Machine-learning estimates, not calculations

bcc Ta(100) deposited on orthorhombic ZnSiN2(010) | ML-r2SCAN+rVV10 (remark: this method failed a lab check: work of separation) | work per unit area to separate the interface into two free surfaces: 3.14 J m-2
L12 NbRh3(110) deposited on cubic SrPd2(111) | ML-r2SCAN+rVV10 | work per unit area to separate the interface into two free surfaces: 2.62 J m-2
tetragonal Nb5Se4(110) deposited on β′-TaRu(110) | ML-r2SCAN+rVV10 | work per unit area to separate the interface into two free surfaces: 2.41 J m-2
cubic HfRu(110) deposited on cubic ZnS(110) | ML-r2SCAN+rVV10 (remark: this method failed a lab check: work of separation) | work per unit area to separate the interface into two free surfaces: 2.27 J m-2
CsCl-type NdCd(100) deposited on rhombohedral B6As(10-11) | ML-r2SCAN+rVV10 (remark: this method failed a lab check: work of separation) | work per unit area to separate the interface into two free surfaces: 3.31 J m-2
cubic ScPt(111) deposited on hcp Os(10-10) | ML-r2SCAN+rVV10 | work per unit area to separate the interface into two free surfaces: 4.02 J m-2
Fm-3m Pb(111) on I4/mmm MoSi2(110) | ML-r2SCAN+rVV10 | work per unit area to separate the interface into two free surfaces: 1.56 J m-2
Fm-3m Co(111) on Ima2 Ba2In2O5(100) | ML-r2SCAN+rVV10 (remark: this method failed a lab check: work of separation) | work per unit area to separate the interface into two free surfaces: 2.23 J m-2
rock-salt TbTe(100) deposited on B2 HoRh(110) | ML-r2SCAN+rVV10 | work per unit area to separate the interface into two free surfaces: 1.46 J m-2
hexagonal YGa2(0001) deposited on cubic ScPt(111) | ML-r2SCAN+rVV10 | work per unit area to separate the interface into two free surfaces: 2.8 J m-2
hexagonal Ti2AlC(0001) deposited on hexagonal Sc5Si3(0001) | ML-r2SCAN+rVV10 | work per unit area to separate the interface into two free surfaces: 3.63 J m-2
bcc Nb(100) deposited on hexagonal MgB2(10-10) | ML-r2SCAN+rVV10 | work per unit area to separate the interface into two free surfaces: 6.43 J m-2
rutile RuO2(110) deposited on hexagonal Zr(10-10) | ML-r2SCAN+rVV10 | work per unit area to separate the interface into two free surfaces: 6.24 J m-2
fcc Cu(110) deposited on hcp Os(10-10) | ML-r2SCAN+rVV10 | work per unit area to separate the interface into two free surfaces: 3.96 J m-2
Pnnm InS(101) on P63/mmc K3Bi(10-10) | ML-r2SCAN+rVV10 | work per unit area to separate the interface into two free surfaces: 0.8 J m-2
tetragonal Ti5Te4(110) deposited on orthorhombic BaAg2(011) | ML-r2SCAN+rVV10 | work per unit area to separate the interface into two free surfaces: 0.74 J m-2
tetragonal ScPO4(110) deposited on rhombohedral LiCoO2(0001) | ML-r2SCAN+rVV10 | work per unit area to separate the interface into two free surfaces: 0.94 J m-2
monoclinic Sr2Ru3O10(100) deposited on hexagonal Cr2AlC(10-10) | ML-r2SCAN+rVV10 | work per unit area to separate the interface into two free surfaces: 2.49 J m-2
orthorhombic ScGe2(021) deposited on orthorhombic Nb3B4(001) | ML-r2SCAN+rVV10 | work per unit area to separate the interface into two free surfaces: 3.71 J m-2
P63/mmc Ho(0001) on P4/nmm PaAs2(001) | ML-r2SCAN+rVV10 | work per unit area to separate the interface into two free surfaces: 2.55 J m-2
cubic LaPb3(100) deposited on tetragonal Nb4N5(001) | ML-r2SCAN+rVV10 | work per unit area to separate the interface into two free surfaces: 1.96 J m-2
I4/mcm Mo5Ge3(110) on P-3m1 Ba3MgNb2O9(11-20) | ML-r2SCAN+rVV10 (remark: this method failed a lab check: work of separation) | work per unit area to separate the interface into two free surfaces: 1.31 J m-2
hexagonal Zr(10-10) deposited on fcc Al(110) | ML-r2SCAN+rVV10 | work per unit area to separate the interface into two free surfaces: 3.26 J m-2
monoclinic Ta6S(100) deposited on hexagonal AlN(11-20) | ML-r2SCAN+rVV10 (remark: this method failed a lab check: work of separation) | work per unit area to separate the interface into two free surfaces: 2.93 J m-2
Hf(0001) on K-ended KMgF3(001) (cubic perovskite structure) | ML-r2SCAN+rVV10 (remark: this method failed a lab check: a work of adhesion's change between two substrates) | reversible work per unit area to separate the interface into two free surfaces: 0.56 J m-2
tetragonal Ir3Si(110) deposited on hexagonal ZnS(10-10) [4H polytype] | ML-r2SCAN+rVV10 (remark: this method failed a lab check: work of separation) | work per unit area to separate the interface into two free surfaces: 2.25 J m-2
NbSi2(0001) covered by Au(111) | ML-r2SCAN+rVV10 (remark: this method has passed no lab check, and failed one on pairs that react) | reversible work per unit area to separate the interface into two free surfaces: 2.68 J m-2
rhombohedral CuRhO2(10-11) deposited on monoclinic Ga2O3(100) | ML-r2SCAN+rVV10 | work per unit area to separate the interface into two free surfaces: 1.36 J m-2
cubic YbHg(111) deposited on cubic CoSi2(111) | ML-r2SCAN+rVV10 | work per unit area to separate the interface into two free surfaces: 2.26 J m-2
cubic GaAs(110) deposited on tetragonal CuGaSe2(101) | ML-r2SCAN+rVV10 | work per unit area to separate the interface into two free surfaces: 0.62 J m-2
hexagonal Tc(10-11) deposited on cubic CoSi2(111) | ML-r2SCAN+rVV10 | work per unit area to separate the interface into two free surfaces: 4.38 J m-2
monoclinic CuAl(11-2) deposited on orthorhombic Cu2GeTe3(010) | ML-r2SCAN+rVV10 | work per unit area to separate the interface into two free surfaces: 1.16 J m-2